Learned estimates of DFT results for materials that may not exist (not simulated directly)

According to ML-r2SCAN+U, TiVO4(OH) (space group Pnma) (at 300 K) has an isotopically pure κph of 3.8 W m⁻¹ K⁻¹.
At the ML-DFT (r2SCAN) level, BaHoSc2SnF15 (space group C2/m) shows a direction-averaged phonon thermal conductivity of the isotopically pure crystal at 300 K from the Boltzmann transport equation with r2SCAN of 1.45 W m⁻¹ K⁻¹.
According to ML-DFT (r2SCAN), LiFeSe2 (space group P-42m) (at 300 K) has an isotopically pure κph of 8.6 W m⁻¹ K⁻¹.
According to ML-r2SCAN+rVV10, K4Ga4As5P (space group P21/m) (temperature: 300) has a direction-averaged phonon thermal conductivity of the isotopically pure crystal at 300 K from the Boltzmann transport equation with r2SCAN of 1.93 W m⁻¹ K⁻¹.
At the ML-DFT (r2SCAN) level, Na3Y3Bi9PS22 (space group P21/m) (at 300 K) shows an isotopically pure κph of 0.64 W m⁻¹ K⁻¹.
According to ML-r2SCAN+rVV10, Ba2Zr3S8 (space group P-1) (at 300 K) has an isotopically pure κph of 2.15 W m⁻¹ K⁻¹.
At the ML-DFT (r2SCAN) level, Mg4Ag2SnSeS6 (space group I-4) shows a direction-averaged phonon thermal conductivity of the isotopically pure crystal at 300 K from the Boltzmann transport equation with r2SCAN of 1.84 W m⁻¹ K⁻¹.
At the ML-r2SCAN+U level, BaMnMoO6 (space group P312) (evaluated at temperature T = 300 K) shows an isotopically pure κph of 3.9 W m⁻¹ K⁻¹.
At the ML-r2SCAN+rVV10 level, CsLiSn5Te3S3 (space group P21/c) (temperature: 300) shows a direction-averaged phonon thermal conductivity of the isotopically pure crystal at 300 K from the Boltzmann transport equation with r2SCAN of 0.43 W m⁻¹ K⁻¹.
According to ML-DFT (r2SCAN), HgGeTe3 (space group C2221) (temperature: 300) has a direction-averaged phonon thermal conductivity of the isotopically pure crystal at 300 K from the Boltzmann transport equation with r2SCAN of 0.60 W m⁻¹ K⁻¹.
According to ML-r2SCAN+U, Ca2AlNbO5 (space group Cm) (evaluated at temperature T = 300 K) has an isotopically pure κph of 4.8 W m⁻¹ K⁻¹.
According to ML-r2SCAN+rVV10, GeSiB5 (space group Cm) (temperature: 300) has a direction-averaged phonon thermal conductivity of the isotopically pure crystal at 300 K from the Boltzmann transport equation with r2SCAN of 80 W m⁻¹ K⁻¹.